Values estimated by a neural network for materials that may not exist (not calculations):

two-layer TaAgP2S6 slab / ML-r²SCAN+rVV10 (remark: this method failed a lab check) / work of separation: 0.253 J/m2
CdF2·H2O (#4) / ML-r²SCAN+rVV10 / heat of formation: -1.77 eV atom⁻¹
Ba0.5Sr0.5ZrO3/PbSnO3 on KTa0.5Sb0.5O3(001) / an ML model of a dielectric-dependent hybrid+SOC (remark: this method failed a lab check) / barrier height for electrons going from Ba0.5Sr0.5ZrO3 to PbSnO3: -1.51 eV
Cd4Ni3Bi6O22 (#194) / ML-r2SCAN / bulk elastic modulus: 128 GPa
Sm4B3W4C3 (#11) / ML-r2SCAN (remark: 4f levels left out) / estimated band gap: 0.00 eV
In11Ga12Ge2P23 (#53) / ML-r2SCAN / bulk elastic modulus: 74 GPa
Sb2S3 (#2), N on the S site / ML-DD-RSH-CAM (remark: further charges may be stable) / trap level Et − Ev (0/1+): 0.79 eV
V2ZnF12 (P-1), (001) surface, from the bulk band edges / ML-r²SCAN+rVV10 / ionization energy: 10.61 eV
CdSbAt (#11) / ML-r²SCAN+rVV10 / bulk elastic modulus: 18.5 GPa
Cmcm ZrSi2(021) on Pnma CaZrO3(001) / ML-r²SCAN+rVV10 with HSE06 band edges (remark: this method failed a lab check) / electron barrier height: 1.29 eV
amorphous Ge14In14Se72 / ML-r2SCAN (remark: a learned potential made the glass) / static k value: 12.0
Zr3RuSi4 (#47) / ML-r2SCAN / shear modulus: 89 GPa
Ba3HgSb2O9 (#194), (10-14) facet / ML-r2SCAN / ionization energy: 5.59 eV
SbP3Au4Se4 (#156) / ML-optB86b-vdW / estimated band gap: 0.00 eV
NaSn2O3 (#71), (1 0 3) facet / ML-RPBE / work function Φ: 3.65 eV
crystalline WN/a-ZrO2 stack, with 4.5 O/nm² at the interface / ML-r2SCAN (remark: a learned potential made the glass) / unrelaxed Wad: 4.22 J/m2